Rough figures, taken from calculations and perturbed at random

We ran approximate HSE06 on Mg at the Al position paired with a vacant N site in aluminum nitride (AlN) and found that its binding energy (positive if they attract) (Mg_Al(-1) + v_N(+2) → Mg_Al–v_N(+1)) is 1.71 eV.

When Sc at the Hf position paired with Ta at the Hf position in monoclinic HZO (HfZrO$_{4}$) (Pc, monoclinic) (long-range-ordered alloy) is calculated with approximate HSE06 (remark: some electrons of Sc_Hf–Ta_Hf(-4) may be the host's own; some electrons of Ta_Hf(-3) may be the host's own), the binding energy (positive if they attract) (Sc_Hf(-1) + Ta_Hf(-3) → Sc_Hf–Ta_Hf(-4)) is 0.06 eV.

We ran approximate HSE06 on interstitial Cu ($\mathrm{Cu_{i}}$) diffusion in polar orthorhombic hafnium oxide (q=+2, unpaired electrons: 1) and found that its migration barrier (along [0 0 1]) is 1.35 eV.

When Ca at the Ga position paired with Sn at the Ga position in gallium nitride (GaN) is calculated with approximate HSE06, the transition level above valence band (+1/0) is 0.11 eV.